1. crystalline PtRe on amorphous ZrO2 with 7 O/nm² between them: ML-r²SCAN (remark: a learned potential made the glass) ideal work of separation with unrelaxed surfaces 2.2 J m⁻²
2. crystalline IrNb on amorphous Al2O3 with 4.5 O/nm² between them: ML-r²SCAN (remark: a learned potential made the glass) ideal work of separation with unrelaxed surfaces 3.0 J m⁻²
3. Mg3Hf on amorphous HfO2 with 2 O/nm² between them: ML-r²SCAN (remark: a learned potential made the glass) ideal work of separation with unrelaxed surfaces 2.7 J m⁻²
4. crystalline Ti3MoN4 on amorphous ZrO2 with 2 O/nm² between them: ML-r²SCAN (remark: a learned potential made the glass) ideal work of separation with unrelaxed surfaces 3.6 J m⁻²
5. Sc<sub>3</sub>Mo gate electrode on a-HfSiO<sub>4</sub>: ML-r²SCAN (remark: a learned potential made the glass) ideal work of separation with unrelaxed surfaces 3.3 J m⁻²
6. crystalline Ta<sub>3</sub>Pt gate electrode on a-HfO<sub>2</sub>: ML-r²SCAN (remark: a learned potential made the glass) ideal work of separation with unrelaxed surfaces 3.6 J m⁻²
7. largely disordered PbW gate electrode on a-ZrO<sub>2</sub>, with 4.5 interfacial O atoms per nm²: ML-r²SCAN (remark: a learned potential made the glass) ideal work of separation with unrelaxed surfaces 2.0 J m⁻²
8. Ag<sub>3</sub>Y gate electrode on a-ZrO<sub>2</sub>: ML-r²SCAN (remark: a learned potential made the glass) ideal work of separation with unrelaxed surfaces 2.4 J m⁻²
9. largely disordered SiZn gate electrode on a-Al<sub>2</sub>O<sub>3</sub>: ML-r²SCAN (remark: a learned potential made the glass) ideal work of separation with unrelaxed surfaces 1.6 J m⁻²
10. Zr<sub>3</sub>Ni gate electrode on a-HfO<sub>2</sub>, with 2 interfacial O atoms per nm²: ML-r²SCAN (remark: a learned potential made the glass) ideal work of separation with unrelaxed surfaces 3.7 J m⁻²
11. Y<sub>3</sub>Ba gate electrode on a-HfO<sub>2</sub>: ML-r²SCAN (remark: a learned potential made the glass) ideal work of separation with unrelaxed surfaces 3.1 J m⁻²
12. PtRu gate electrode on a-HfSiO<sub>4</sub>, with 7 interfacial O atoms per nm²: ML-r²SCAN (remark: a learned potential made the glass) ideal work of separation with unrelaxed surfaces 1.1 J m⁻²
13. crystalline Hf<sub>3</sub>TaC<sub>4</sub> gate electrode on a-ZrO<sub>2</sub>: ML-r²SCAN (remark: a learned potential made the glass) ideal work of separation with unrelaxed surfaces 2.2 J m⁻²
14. Zn3Ni on amorphous Al2O3 with 2 O/nm² between them: ML-r²SCAN (remark: a learned potential made the glass) ideal work of separation with unrelaxed surfaces 1.8 J m⁻²
15. Ni<sub>3</sub>Al gate electrode on a-ZrO<sub>2</sub>: ML-r²SCAN (remark: a learned potential made the glass) ideal work of separation with unrelaxed surfaces 2.0 J m⁻²
16. MoSb on amorphous ZrO2 with 4.5 O/nm² between them: ML-r²SCAN (remark: a learned potential made the glass) ideal work of separation with unrelaxed surfaces 1.9 J m⁻²